{"compound": "Cs5Ti4O6F9", "space_group": "P63/mmc, #194", "method": "ML-HSE06", "formation enthalpy [eV atom⁻¹]": -3.2}
{"compound": "La3Mg3Nb6Al2O25", "space_group": "R3m, #160", "method": "ML-r2SCAN", "formation enthalpy [eV atom⁻¹]": -3.2}